Output of a DFT surrogate for materials that may not exist (not first-principles results):

Within ML-r2SCAN+rVV10, InGa3N4(010) [wurtzite (11-20)] with a LaRh(010) overlayer (remark: this method failed a lab check) is found to have a work per unit area to separate the interface into two free surfaces of 2.08 J/m2.
orthorhombic FeTi3TaO10 [Fdd2] was studied in ML-r2SCAN, with HSE06's ε∞, where its static dielectric constant κ equals 71.